Estimated by a model fitted to DFT

With ML-r2SCAN, we obtain for Mn migration by the vacancy mechanism in SiC [P63mc] (4H, on Si's site, paired with a vacancy of Si, charge -1) a migration barrier of 4.21 eV.
With ML-predicted r2SCAN, we obtain for vacancy-mediated vanadium diffusion on the N sublattice in rock-salt titanium nitride [No. 225] a migration barrier of 3.66 eV.
Calculations on the (C_N + Se_N) complex in β-silicon nitride [No. 176] with ML-predicted HSE06 (remark: shallow levels aren't counted) yield a (2+/+) thermodynamic transition level above the valence band edge of 0.72 eV.
Calculations on the (O_F + Sb_Ca) complex in cubic calcium fluoride with ML-HSE06 yield a pairing energy for O_F[0] + Sb_Ca[+] → (O_F–Sb_Ca)[+] (positive if bound) of 0.51 eV.
With surrogate HSE06, we obtain for the (Al_Ga + Mn_i) complex in wurtzite gallium nitride a pairing energy for Al_Ga[0] + Mn_i[2+] → (Al_Ga–Mn_i)[2+] (positive if bound) of 0.05 eV.
With ML-estimated r2SCAN, we obtain for La migration by the interstitial mechanism in ZnTe [F-43m] (zinc-blende, charge +3) a migration barrier of 1.25 eV.
With ML-estimated HSE06, we obtain for the (Sn_Mo + Ta_Mo) complex in 2H-molybdenum disulfide [No. 194] a pairing energy for Sn_Mo[2-] + Ta_Mo[-] → (Sn_Mo–Ta_Mo)[3-] (positive if bound) of -0.89 eV.
With ML-predicted r2SCAN, we obtain for diffusion of the Te_P-V_P complex in zinc-blende indium phosphide [No. 216] (charge state +2) a migration barrier of 2.57 eV.